Values estimated by a neural network for materials that may not exist (not calculations).

## a-Se70Si27Ge3
ML-r2SCAN+rVV10 results
remark: a learned potential made the glass
density: 3.4 g/cm³

## a-SnO2-Al2O3-In2O3 (molar ratio 81:13.1:6)
ML-r2SCAN+rVV10 results
remark: a learned potential made the glass
density: 6.1 g/cm³

## a-Al2O3-GeO2 (molar ratio 40.8:59.2)
ML-r2SCAN+rVV10 results
remark: a learned potential made the glass
density: 3.8 g/cm³

## a-P2O5-SiO2-Al2O3 (molar ratio 34.3:60.1:5.6)
ML-r2SCAN+rVV10 results
remark: a learned potential made the glass
density: 2.4 g/cm³

## a-Nb2O5-MgO (molar ratio 86.9:13.1)
ML-r2SCAN+rVV10 results
remark: a learned potential made the glass
density: 4.2 g/cm³

## amorphous W74Ta26 oxide
ML-r2SCAN+rVV10 results
remark: a learned potential made the glass
density: 5.8 g/cm³

## Fe78B13Si9 metallic glass
ML-r2SCAN results
remark: a learned potential made the glass
density: 7.2 g/cm³

## a-Si0.54P0.46O1.62N0.41
ML-r2SCAN+rVV10 results
remark: a learned potential made the glass
density: 2.5 g/cm³

## a-SiO2-SrO (molar ratio 68:32)
ML-r2SCAN+rVV10 results
remark: a learned potential made the glass
density: 3.1 g/cm³

## amorphous Sn36In33Zn16W15 oxide
ML-r2SCAN+rVV10 results
remark: a learned potential made the glass
density: 6.7 g/cm³

## a-Al0.45Hf0.29Si0.26O0.83N0.63
ML-r2SCAN+rVV10 results
remark: a learned potential made the glass
density: 5.4 g/cm³

## a-Se84Ge8Sb8
ML-r2SCAN+rVV10 results
remark: a learned potential made the glass
density: 4.4 g/cm³

## amorphous Si52Nb48 oxide
ML-r2SCAN+rVV10 results
remark: a learned potential made the glass
density: 3.1 g/cm³

## W55B33Zr12 metallic glass
ML-r2SCAN results
remark: a learned potential made the glass
density: 14.2 g/cm³

## a-Te80Bi14Se6
ML-r2SCAN+rVV10 results
remark: a learned potential made the glass
density: 5.9 g/cm³

## a-Ge52Cu23Ti19Ta6
ML-r2SCAN results
remark: a learned potential made the glass
density: 7.3 g/cm³